Predictions of a model fitted to DFT

crystal; symmetry; theory; electron effective mass along [001] [m₀]
rhombohedral Nd₂CoAlO₆ (neodymium cobalt aluminum oxide); #148; ML-r2SCAN+U; 1.06
orthorhombic BaSc₂Se₄ (barium scandium selenide); #63; ML-r2SCAN+rVV10; 1.10
tetragonal lutetium phosphate; #141; ML-r²SCAN; 0.51
monoclinic PdZrF₈ (palladium zirconium fluoride); #14; ML-r2SCAN+rVV10; 2.9
monoclinic K₄Ce₃TiSe₅S₉; #14; ML-r2SCAN+rVV10; 33
Cd3ZnTe4; Pmm2; ML-r2SCAN+rVV10; 0.107
monoclinic CaV₃O₆ (calcium vanadium oxide); #14; ML-r2SCAN+U; 5.7
rhombohedral CaMnF₆ (calcium manganese fluoride); #166; ML-r2SCAN+U; 3.7